Machine-learning estimates, not calculations

Crystal; Space group; Case; Method; Result
HfO2; Pca21; nearest-neighbor pair of an O interstitial and a V_Hf vacancy; ML-HSE06; binding energy associated with v_Hf(-4) + O_i(0) → v_Hf–O_i(-4) 1.3 eV
alpha-quartz SiO2; -; Mg at a site normally held by Si and N at an interstitial site on neighbouring sites; ML-estimated HSE06; binding energy with the Fermi level at the conduction band's bottom -1.48 eV
molybdenite (MoS2); P63/mmc; nearest-neighbour pair of the Fe-on-Mo substitution and an interstitial H atom; estimated HSE06; binding energy (positive if they attract) (Fermi level at mid-gap) 0.08 eV
silicon; -; Pd in place of one Si atom paired with a Cl atom at an interstitial site; surrogate HSE06; association energy for Pd_Si(0) + Cl_i(+1) → Pd_Si–Cl_i(+1) 0.98 eV
HfZrO4; Pc; nearest-neighbour pair of Ti occupying one Zr site and Sr occupying one Hf site, an ordered alloy; ML-HSE06; binding energy associated with Sr_Hf(-2) + Ti_Zr(-2) → Sr_Hf–Ti_Zr(-4) -0.48 eV
hexagonal GaN; -; first-neighbour pair formed by a single Ga vacancy and a single Ga vacancy; ML-estimated HSE06; Fermi-level-dependent binding energy at the conduction band's bottom -2.71 eV
zinc-blende InP; -; B on In's site next to a vacancy of P; surrogate HSE06; stabilization energy of the pair in B_In(0) + v_P(0) → B_In–v_P(0) 0.25 eV
beta-Si3N4; -; P on the N sublattice immediately neighbouring substitutional P on the Si site; ML-predicted HSE06; complex binding energy, P_N(0) + P_Si(-3) → P_N–P_Si(-3) 1.76 eV
monoclinic ZrO2; -; single Hf atom replacing Zr as a nearest neighbour of Co at an interstitial site; ML-HSE06; complex binding energy with E_F at the conduction band's bottom 0.11 eV
4H-SiC; -; La_C-Te_C pair; estimated HSE06; binding energy (positive if they attract) (Fermi level at the valence band's top) -1.13 eV
monoclinic Ga2O3; -; Ge_Ga-Cl_i pair; ML-HSE06; binding energy with pair and constituents neutral 1.09 eV
crystalline InGaZnO4, with Ga and Zn ordered in rows; -; Be_Zn-V_O pair; ML-predicted HSE06; binding energy (positive if they attract) (between neutral defects) -0.05 eV
bulk hexagonal BN; -; Mg substituting for B next to a single Cl atom replacing N; surrogate HSE06; reaction energy gain for Cl_N(0) + Mg_B(-1) → Cl_N–Mg_B(-1) 1.59 eV
sapphire (Al2O3); -; chlorine at an oxygen site paired with an extra, interstitial nitrogen atom; ML-estimated HSE06; charge-conserving binding energy for Cl_O(-1) + N_i(-1) → Cl_O–N_i(-2) 0.45 eV
wurtzite AlN; P63mc; Ga substituting for Al paired with an extra, interstitial Be atom; ML-predicted HSE06; binding energy, neutral complex from neutral partners 0.22 eV
cubic BAs; F-43m; Ga on B's site next to Si on As's site; estimated HSE06; binding energy (positive if they attract) (Ga_B(0) + Si_As(-1) → Ga_B–Si_As(-1)) -0.1 eV
SiGe, ordered as zinc blende (the real alloy is random); -; nearest-neighbour pair of F on the Ge sublattice and an extra Co atom between lattice sites; estimated HSE06; binding energy for all-neutral constituents 1.82 eV
cubic GaAs; -; Fe on Ga's site next to interstitial Be; surrogate HSE06; binding energy of the pair in charge state +1 1.15 eV
CuAu-I ordered InGaAs2; P-4m2; interstitial N as a nearest neighbour of N occupying one As site, an ordered alloy; ML-HSE06; fixed-charge binding energy for N_As(0) + N_i(-1) → N_As–N_i(-1) 0.97 eV
bixbyite In2O3; -; S on O's site next to W on In's site; ML-predicted HSE06; E_B (neutral) -0.03 eV
diamond-cubic Ge; Fd-3m; S replacing a Ge atom paired with a Zn_Ge substitution; estimated HSE06; neutral binding energy 2.47 eV
diamond (C); -; Lu replacing a C atom paired with a Ni_i interstitial; estimated HSE06; binding energy (attraction positive) for Lu_C(-1) + Ni_i(0) → Lu_C–Ni_i(-1) 1.58 eV
zircon-type hafnium orthosilicate; -; silver dopant on a hafnium site paired with interstitial vanadium; ML-predicted HSE06 hybrid DFT; binding energy of the complex (energy released on pairing) for neutral defects 10.4 eV
2H-WSe2; P63/mmc; Ge on W's site next to Mg on W's site; ML-estimated HSE06; binding energy of the neutral pair 0.47 eV